hexagonal SSeW (P-6m2, hexagonal) by ML-r2SCAN+rVV10 shifted to the HSE06 gap => lowest photon energy with direct absorption coefficient α_dir ≥ 10 μm⁻¹ 2.19 eV